Rough figures, taken from calculations and perturbed at random

crystal; symmetry; system; functional; result
monoclinic hafnium oxide; -; H_i–H_i center; approximate HSE06; E_bind (H_i′ + H_i′ ⇌ (H_i-H_i)′′, > 0 is attractive) 0.06 eV
beta-Ga2O3; C2/m; C on O's site next to Ti on Ga's site; approximate HSE06; E_bind (C_O′ + Ti_Ga^{×} ⇌ (C_O-Ti_Ga)′, > 0 is attractive) 0.65 eV